Estimated by a model fitted to DFT

With surrogate HSE06 hybrid DFT, we obtain for Si_Hf–Mo_Hf in m-hafnia a pair binding energy for (Mo_Hf–Si_Hf)³⁺ formed from Mo_Hf²⁺ + Si_Hf⁺ (positive if bound) of 0.21 eV.

With ML-predicted HSE06 hybrid DFT, we obtain for H_i–Si_O in IGZO in P2/m (ordered alloy phase) a pair binding energy for (Si_O–H_i)⁵⁺ formed from Si_O⁴⁺ + H_i⁺ (positive if bound) of -1.12 eV.

Calculations on Ga_Si–F_O in zircon-type ZrSiO4 with ML-HSE06 hybrid DFT (remark: shallow levels aren't counted) yield a (+/0) thermodynamic transition level above the valence band edge of 0.32 eV.

Calculations on Mo_Ga–Mg_Ga in monoclinic gallium(III) oxide with ML-estimated HSE06 hybrid DFT yield a pair binding energy for (Mg_Ga–Mo_Ga)⁺ formed from Mg_Ga⁻ + Mo_Ga²⁺ (positive if bound) of 0.87 eV.

Calculations on B_Si–As_Si in quartz (silica) in P3_221 with ML-HSE06 hybrid DFT yield a pair binding energy for E_F at the CBM (positive if bound) of -0.58 eV.

With ML-predicted r2SCAN meta-GGA, we obtain for interstitial Ca (Ca_i) diffusion in yttrium fluoride in Pnma (orthorhombic, charge state +2) a migration barrier of 1.78 eV.

Calculations on interstitial C (C_i) diffusion in zirconium dioxide in P4_2/nmc (tetragonal, charge state -2) with surrogate r2SCAN meta-GGA yield a migration barrier of 1.66 eV.

Calculations on Cu migration by the vacancy mechanism in La2O3 in P-3m1 (hexagonal, on La's site, paired with a vacancy of La, charge -5) with ML-estimated r2SCAN meta-GGA yield a migration barrier of 1.34 eV.

Calculations on interstitial Cl (Cl_i) diffusion in germanium in Fd-3m (diamond-cubic, charge state -1) with ML-HSE06 hybrid DFT yield a migration barrier of 1.21 eV.

Calculations on Sr_Ga–B_Ga in zinc-blende gallium phosphide with surrogate HSE06 hybrid DFT (remark: shallow levels aren't counted) yield a (+/0) thermodynamic transition level above the valence band edge of 0.04 eV.

With ML-predicted HSE06 hybrid DFT, we obtain for Zn_Si–Cl_C in β-silicon carbide a pair binding energy for (Cl_C–Zn_Si)⁰ formed from Cl_C²⁺ + Zn_Si²⁻ (positive if bound) of 3.26 eV.

With surrogate HSE06 hybrid DFT, we obtain for Sr_Zn–Al_Zn in wurtzite zinc oxide a pair binding energy for (Al_Zn–Sr_Zn)⁺ formed from Al_Zn⁺ + Sr_Zn⁰ (positive if bound) of 0.07 eV.

Calculations on Si_B–Re_B in zinc-blende boron nitride with surrogate HSE06 hybrid DFT (remark: shallow levels aren't counted) yield a (2+/+) thermodynamic transition level above the valence band edge of 3.02 eV.

Calculations on C on Si's site next to Mn on Si's site in zinc-blende SiGe in F-43m (an ordered alloy) with ML-estimated HSE06 hybrid DFT (remark: shallow levels aren't counted) yield a (+/0) thermodynamic transition level above the valence band edge of 0.07 eV.

With ML-estimated HSE06 hybrid DFT, we obtain for Li_i–Sr_Zr in HZO in Pc (ordered alloy phase) a pair binding energy for (Sr_Zr–Li_i)⁻ formed from Sr_Zr²⁻ + Li_i⁺ (positive if bound) of 0.48 eV.

With ML-estimated r2SCAN meta-GGA, we obtain for interstitial Mo (Mo_i) diffusion in scandia in Ia-3 (bixbyite, charge state +6) a migration barrier of 2.48 eV.

Calculations on In on C's site next to Sb on C's site in C in Fd-3m with estimated HSE06 hybrid DFT yield a pair binding energy for neutral defects (positive if bound) of 3.33 eV.

Calculations on Na_i–Cu_i in c-silicon with ML-predicted HSE06 hybrid DFT yield a pair binding energy for (Cu_i–Na_i)²⁺ formed from Cu_i⁺ + Na_i⁺ (positive if bound) of -0.23 eV.

Calculations on S_O–Ga_Ge in hexagonal germania with ML-estimated HSE06 hybrid DFT yield a pair binding energy for E_F at the CBM (positive if bound) of 0.41 eV.

Calculations on Si_N–Fe_Si in β-silicon nitride in P6_3/m with surrogate HSE06 hybrid DFT (remark: shallow levels aren't counted) yield a (+/0) thermodynamic transition level above the valence band edge of 2.01 eV.

With ML-estimated HSE06 hybrid DFT, we obtain for Cr_i–Ga_Al in 2H-aluminum nitride a pair binding energy for (Ga_Al–Cr_i)³⁺ formed from Ga_Al⁰ + Cr_i³⁺ (positive if bound) of 0.04 eV.

With ML-estimated HSE06 hybrid DFT, we obtain for H_i–Ga_i in wurtzite gallium nitride a pair binding energy for neutral defects (positive if bound) of 2.5 eV.

Calculations on S_Te–Hf_Zn in zinc telluride in F-43m with estimated HSE06 hybrid DFT yield a pair binding energy for (Hf_Zn–S_Te)⁰ formed from Hf_Zn⁰ + S_Te⁰ (positive if bound) of 0.39 eV.

Calculations on Na_i–Te_As in zinc-blende aluminum arsenide with ML-predicted HSE06 hybrid DFT (remark: shallow levels aren't counted) yield a (2+/0) thermodynamic transition level above the valence band edge of 1.93 eV.

Calculations on Sn_Mo–Mn_Mo in 2H-molybdenum disulphide in P6_3/mmc with estimated HSE06 hybrid DFT (remark: shallow levels aren't counted) yield an acceptor ionization energy (0/−) of 0.27 eV.

Calculations on interstitial Hf (Hf_i) diffusion in tungsten disulfide in P6_3/mmc (bulk 2H, charge state +1) with surrogate r2SCAN meta-GGA yield a migration barrier of 1.73 eV.

Calculations on O_i–Fe_i in C-type yttria with ML-estimated HSE06 hybrid DFT yield a pair binding energy for (Fe_i–O_i)⁰ formed from Fe_i²⁺ + O_i²⁻ (positive if bound) of 1.68 eV.

With ML-estimated HSE06 hybrid DFT, we obtain for V_O–Nb_Be in wurtzite beryllium oxide in P6_3mc a pair binding energy for (Nb_Be–V_O)³⁺ formed from Nb_Be⁺ + V_O²⁺ (positive if bound) of 0.29 eV.

Calculations on Ti_Al–P_La in rhombohedral perovskite LAO with surrogate HSE06 hybrid DFT (remark: shallow levels aren't counted) yield a (−/2−) thermodynamic transition level above the valence band edge of 4.11 eV.

Calculations on migration of the Te_P–V_P pair in indium phosphide in F-43m (zinc-blende, charge state +4) with ML-predicted r2SCAN meta-GGA yield a migration barrier of 2.15 eV.

Calculations on Sb_i–S_Sb in zinc-blende gallium antimonide with surrogate HSE06 hybrid DFT yield a pair binding energy for E_F at midgap (positive if bound) of 0.92 eV.

With ML-r2SCAN meta-GGA, we obtain for migration of the Cu_Si–V_Si pair in nickel disilicide in Fm-3m (fluorite-type) a migration barrier of 1.69 eV.